Neither calculated nor measured, every value below is a machine-learned model's estimate of what the named method would find. Some random noise has been added.

Result for Al-terminated Ti₂AlC (0001) coated with Pb (111), with 8.3 atoms of N per square nanometre at the boundary (remark: not checked against measurements), ML-predicted r2SCAN level, impurity-modified work of separation: 0.39 J m-2.
Checked the ML-predicted r²SCAN+rVV10 work of separation (relaxed separated slabs minus the joined interface, per unit area, with the impurity on its preferred side) for Os (0001) bonded to B-terminated ScB₂ (0001) with N at a coverage of 3/4 ML in between (remark: this method has passed no lab check, and failed one on pairs that react) and got about 1.6 J m-2.
ML-predicted r²SCAN+rVV10 predicts the work of adhesion (energy per area to part the interface into relaxed surfaces, leaving the impurity where the energy is lower) for Pd (001) bonded to PtCoO₂ (112̄0) with 6.9 atoms of Mn per square nanometre in between (remark: this method has passed no lab check, and failed one on pairs that react) to be 3.07 J m-2.
The predicted relaxed adhesion energy (work per area to split the interface, minimized over which surface keeps the impurity) for Rh (001)/corundum-structured Al₂O₃ (0001) with 8.2e14 N atoms per square centimetre between film and substrate (remark: not checked against measurements), using ML-predicted r2SCAN, is 0.9 J m-2.
The ML-predicted r²SCAN+rVV10 number for the work of separation (relaxed separated slabs minus the joined interface, per unit area, with the impurity on its preferred side) of polar orthorhombic hafnia-structured HfO₂ (100) covered first with 4.0 atoms of C per square nanometre and then with TiN (001) (remark: this method failed a lab check: a work of adhesion's change between two substrates) is about 1.6 J m-2.
The relaxed separation energy per unit area for an overlayer of Pt (111) on SrMoO₄ (001) with Zr impurities at 5.7e14 cm⁻² at the buried interface (remark: this method failed a lab check: a work of adhesion's change between two substrates), according to ML-predicted r²SCAN+rVV10, is about 1.39 J m-2.
As for InTaO₄ (010) covered first with B at an areal density of 2.7 nm^-2 and then with Pt₃Sn (111) (remark: this method failed a lab check: a work of adhesion's change between two substrates), the relaxed film-substrate work of separation with ML-predicted r²SCAN+rVV10 comes out at 1.8 J m-2.
With the ML-predicted r²SCAN+rVV10 functional, the relaxed separation energy per unit area for K (110) in contact with YB₆ (111) across an interface containing 9.7 N atoms per square nanometre (remark: this method has passed no lab check, and failed one on pairs that react) works out to 1.6 J m-2.
Here the film-substrate work of separation (including relaxation, with the impurity remaining on the surface where it is more stable) for V-terminated VB₂ (0001) covered first with S at 0.38 monolayer coverage and then with Pt₃Sn (111) (remark: not checked against measurements) is given by ML-predicted r2SCAN as about 1.1 J m-2.
Q: What is the ML-predicted r2SCAN interfacial work of separation (both surfaces relaxed, impurity retained by the one that binds it more strongly) for Ru (0001) deposited over O at a coverage of 0.80 ML on Si-terminated La₂SiO₅ (010) (remark: not checked against measurements)? A: about 0.36 J m-2.
At the ML-predicted r²SCAN+rVV10 level, the work of adhesion (energy per area to part the interface into relaxed surfaces, leaving the impurity where the energy is lower) for the interface between Na (110) and B-terminated ZrB₂ (0001) containing 2.6 atoms of B per square nanometre (remark: this method has passed no lab check, and failed one on pairs that react) is 2.1 J m-2.
Applied to Ru (0001) in contact with YF₃ (001) across an interface containing an amount of B equivalent to 1/2 ML (remark: not checked against measurements), ML-predicted r2SCAN gives the work of adhesion (energy per area to part the interface into relaxed surfaces, leaving the impurity where the energy is lower) as about 0.8 J m-2.
Using ML-predicted r2SCAN, we find that the relaxed separation work (lower of the values for leaving the impurity on the film or on the substrate) for a film of Ru (0001) on RuO₂ (110) with 10.2 P atoms per square nanometre at the interface (remark: not checked against measurements) is about 2.0 J m-2.
